Pb2Ir2S5 homobilayer
functional: ML-r²SCAN+rVV10
remark: this method failed a lab check
work of separation: 0.461 J/m²

MnAs2Se4 homobilayer
functional: ML-r²SCAN+rVV10
remark: this method failed a lab check
work of separation: 0.307 J/m²

KF(Ag2O)2 homobilayer
functional: ML-r²SCAN+rVV10
remark: this method failed a lab check
work of separation: 0.432 J/m²

ThTe2 homobilayer
functional: ML-r²SCAN+rVV10
remark: this method failed a lab check
work of separation: 0.255 J/m²

VPS4 homobilayer
functional: ML-r²SCAN+rVV10
remark: this method failed a lab check
work of separation: 0.246 J/m²

bilayer Li2WS4
functional: ML-r²SCAN+rVV10
remark: this method failed a lab check
work of separation: 0.179 J/m²

Co(OH)2 homobilayer
functional: ML-r²SCAN+rVV10
remark: this method failed a lab check
work of separation: 0.621 J/m²

bilayer NaAc(OH)4
functional: ML-r²SCAN+rVV10
remark: this method failed a lab check
work of separation: 0.505 J/m²

bilayer IrO(OH)
functional: ML-r²SCAN+rVV10
remark: this method failed a lab check
work of separation: 0.774 J/m²

La2PBr2 homobilayer
functional: ML-r²SCAN+rVV10
remark: this method failed a lab check
work of separation: 0.203 J/m²

bilayer CdIn2S4
functional: ML-r²SCAN+rVV10
remark: this method failed a lab check
work of separation: 0.435 J/m²

bilayer HfTeS
functional: ML-r²SCAN+rVV10
remark: this method failed a lab check
work of separation: 0.278 J/m²

bilayer Mg2In2Te5
functional: ML-r²SCAN+rVV10
remark: this method failed a lab check
work of separation: 0.244 J/m²

SeTe homobilayer
functional: ML-r²SCAN+rVV10
remark: this method failed a lab check
work of separation: 0.351 J/m²

bilayer FeCl3
functional: ML-r²SCAN+rVV10
remark: this method failed a lab check
work of separation: 0.192 J/m²

Ni(OH)2 homobilayer
functional: ML-r²SCAN+rVV10
remark: this method failed a lab check
work of separation: 0.643 J/m²

Ni2BiTe2 homobilayer
functional: ML-r²SCAN+rVV10
remark: this method failed a lab check
work of separation: 0.443 J/m²

bilayer ZrBr2
functional: ML-r²SCAN+rVV10
remark: this method failed a lab check
work of separation: 0.250 J/m²

La2GeI2 bilayer (space group No. 166)
functional: ML-r²SCAN+rVV10
remark: this method failed a lab check
work of separation: 0.197 J/m²

AlSnTe3 homobilayer
functional: ML-r²SCAN+rVV10
remark: this method failed a lab check
work of separation: 0.269 J/m²

CuBiP2Se6 bilayer (space group No. 148)
functional: ML-r²SCAN+rVV10
remark: this method failed a lab check
work of separation: 0.271 J/m²

CuSeBr homobilayer
functional: ML-r²SCAN+rVV10
remark: this method failed a lab check
work of separation: 0.303 J/m²

bilayer PtTe5
functional: ML-r²SCAN+rVV10
remark: this method failed a lab check
work of separation: 0.384 J/m²

CuC6N6H4O2 homobilayer
functional: ML-r²SCAN+rVV10
remark: this method failed a lab check
work of separation: 0.263 J/m²